Estimates, from a fitted model

# ML-estimated thermal conductivity [W/m·K]; ML-estimated Debye temperature [K]; ML-estimated bulk modulus [GPa]; ML-estimated shear modulus [GPa]
Sr4PrB3O10, 1.41 401 84 38
CaTb2Te4 (Pnma), 1.13 187 42.2 21
Sc0.84Yb1.16Si2O7, 4.53 546 157 69
Ce2 Sn1, 2.06 187 46.3 25